# Predictions of a model fitted to DFT for known or invented materials (not calculations)

Calculations on Au with B in solid solution (600 K) with ML-r²SCAN yield a grain boundary segregation free energy of -0.24 eV. With ML-r²SCAN, we obtain for Ta with Y in solid solution (600 K) a grain boundary segregation free energy of -0.96 eV. With ML-r²SCAN, we obtain for Au with Pd in solid solution (500 K) a grain boundary segregation free energy of -0.05 eV. With ML-r²SCAN, we obtain for the Mn impurity in HCP Co at T = 550 K a grain boundary segregation free energy of -0.22 eV. Calculations on Ti with Ca in solid solution (400 K) with ML-r²SCAN yield a grain boundary segregation free energy of -0.36 eV. Calculations on Ta with Rh in solid solution (850 K) with ML-r²SCAN yield a grain boundary segregation free energy of -0.59 eV. Calculations on Co with V in solid solution (750 K) with ML-r²SCAN yield a grain boundary segregation free energy of -0.18 eV. With ML-r²SCAN, we obtain for Ru in Mo at 400 K a grain boundary segregation free energy of -0.99 eV. Calculations on Ta with Li in solid solution (850 K) with ML-r²SCAN yield a grain boundary segregation free energy of -0.88 eV. With ML-r²SCAN, we obtain for Al with S in solid solution (400 K) a grain boundary segregation free energy of -1.10 eV. Calculations on Pd with Pb in solid solution (550 K) with ML-r²SCAN yield a grain boundary segregation free energy of -0.35 eV. With ML-r²SCAN, we obtain for Cu with Li in solid solution (400 K) a grain boundary segregation free energy of -0.28 eV. With ML-r²SCAN, we obtain for Cu with In in solid solution (450 K) a grain boundary segregation free energy of -0.57 eV. Calculations on Cl in hcp Co at 700 K with ML-r²SCAN yield a grain boundary segregation free energy of -1.10 eV. With ML-r²SCAN, we obtain for Ni with Tc in solid solution (900 K) a grain boundary segregation free energy of -0.22 eV. Calculations on Ir with P in solid solution (650 K) with ML-r²SCAN yield a grain boundary segregation free energy of -1.78 eV. Calculations on P in Mo at 550 K with ML-r²SCAN yield a grain boundary segregation free energy of -1.82 eV. Calculations on Ni with Ir in solid solution (700 K) with ML-r²SCAN yield a grain boundary segregation free energy of -0.21 eV. With ML-r²SCAN, we obtain for W with C in solid solution (750 K) a grain boundary segregation free energy of -2.81 eV. Calculations on Cu with Fe in solid solution (450 K) with ML-r²SCAN yield a grain boundary segregation free energy of -0.15 eV. Calculations on Sr in Mo at 800 K with ML-r²SCAN yield a grain boundary segregation free energy of -2.21 eV. Calculations on Ir with C in solid solution (500 K) with ML-r²SCAN yield a grain boundary segregation free energy of -1.23 eV. With ML-r²SCAN, we obtain for O in Ni at 550 K a grain boundary segregation free energy of -1.32 eV. With ML-r²SCAN, we obtain for Cu with As in solid solution (900 K) a grain boundary segregation free energy of -0.58 eV.